Estimates for ideal, clean interfaces

{"formula": "tetragonal Nb5Ge3 (110) on a cubic PtAl (100) substrate", "xc": "ML-r2SCAN+rVV10", "separation work [J/m^2]": 3.3}
{"formula": "hexagonal LiPd (10-10) on an orthorhombic Ca2Si (100) substrate", "xc": "ML-r2SCAN+rVV10", "remark": "this method failed a lab check: work of separation", "separation work [J/m^2]": 1.91}
{"formula": "face-centered cubic Ni (100) on a rhombohedral InSe (0001) substrate", "xc": "ML-r2SCAN+rVV10", "remark": "this method failed a lab check: work of separation", "separation work [J/m^2]": 1.23}
{"formula": "Ce (001)–graphite-structured C (0001) interface", "xc": "ML-r2SCAN+rVV10", "remark": "this method failed its lab check", "ideal work of separation (W_sep) [J/m^2]": 0.84}
{"formula": "α-Al (111) on a tetragonal CuAlS2 (103) substrate", "xc": "ML-r2SCAN+rVV10", "remark": "this method failed a lab check: work of separation", "separation work [J/m^2]": 1.11}
{"formula": "hexagonal PtSb (10-10) on an orthorhombic Cu3Sn (021) substrate", "xc": "ML-r2SCAN+rVV10", "separation work [J/m^2]": 1.75}
{"formula": "MAX-phase Ti2AlN (0001) on an orthorhombic PdGe (011) substrate", "xc": "ML-r2SCAN+rVV10", "separation work [J/m^2]": 3.47}
{"formula": "cubic CoAl2O4 (100) on a cubic GaAs (100) substrate", "xc": "ML-r2SCAN+rVV10", "separation work [J/m^2]": 1.87}
{"formula": "cubic ZrRu (110) on a body-centered tetragonal In (101) substrate", "xc": "ML-r2SCAN+rVV10", "separation work [J/m^2]": 2.64}
{"formula": "P63/mmc YCuO2(11-22) on P63mc InN(11-20)", "xc": "ML-r2SCAN+rVV10", "separation work [J/m^2]": 1.96}
{"formula": "L10 NbIr (100) on a tetragonal Mo3B2 (110) substrate", "xc": "ML-r2SCAN+rVV10", "separation work [J/m^2]": 5.58}
{"formula": "P63/mcm Nb5N6(0001) on P63/mmc NbSe2(0001)", "xc": "ML-r2SCAN+rVV10", "separation work [J/m^2]": 2.16}
{"formula": "Immm V3B4(110) on Fm-3m PbTe(100)", "xc": "ML-r2SCAN+rVV10", "remark": "this method failed a lab check: work of separation", "separation work [J/m^2]": 1.44}
{"formula": "fcc Au (111) on an orthorhombic Pd3B (001) substrate", "xc": "ML-r2SCAN+rVV10", "separation work [J/m^2]": 2.5}
{"formula": "tetragonal TiSb2 (110) on a tetragonal TaO2 (101) substrate", "xc": "ML-r2SCAN+rVV10", "separation work [J/m^2]": 1.92}
{"formula": "rutile CoF2 (100) on an orthorhombic P (010) substrate", "xc": "ML-r2SCAN+rVV10", "separation work [J/m^2]": 0.29}